crystal; method; remark; density [g/cm³]
amorphous Hf25Te75; ML-r2SCAN+rVV10; a learned potential made the glass; 6.9
amorphous scandium hafnium tantalum oxide (Hf/(Sc+Hf+Ta) = 0.29, Ta/(Sc+Hf+Ta) = 0.27); ML-r2SCAN+rVV10; a learned potential made the glass; 7.0
amorphous aluminum silicon lithium oxide (Si/(Al+Si+Li) = 0.22, Li/(Al+Si+Li) = 0.1); ML-r2SCAN+rVV10; a learned potential made the glass; 2.8
amorphous Ag-S-Sb-Si (27 at.% S, 25 at.% Sb and 5 at.% Si, balance Ag); ML-r2SCAN+rVV10; a learned potential made the glass; 6.6
amorphous Ca67B21Mg12 oxynitride with 35% N; ML-r2SCAN+rVV10; a learned potential made the glass; 2.7
amorphous Fe-B-Co (29 at.% B and 17 at.% Co, balance Fe); ML-DFT (r2SCAN); a learned potential made the glass; 7.4
amorphous ITZO (In:Sn:Zn = 44:31:25); ML-r2SCAN+rVV10; a learned potential made the glass; 6.6
amorphous Co-Ni-Hf (10 at.% Ni and 8 at.% Hf, balance Co); ML-DFT (r2SCAN); a learned potential made the glass; 9.8
amorphous La74B16Al10 oxynitride with 41% N; ML-r2SCAN+rVV10; a learned potential made the glass; 5.7
amorphous tantalum zirconium silicon tungsten oxide (Zr/(Ta+Zr+Si+W) = 0.29, Si/(Ta+Zr+Si+W) = 0.14, W/(Ta+Zr+Si+W) = 0.12); ML-r2SCAN+rVV10; a learned potential made the glass; 6.1
amorphous Ni-N-Ti-Si (27 at.% N, 8 at.% Ti and 4 at.% Si, balance Ni); ML-DFT (r2SCAN); a learned potential made the glass; 7.0
amorphous hafnium silicon barium oxide (Si/(Hf+Si+Ba) = 0.37, Ba/(Hf+Si+Ba) = 0.14); ML-r2SCAN+rVV10; a learned potential made the glass; 6.1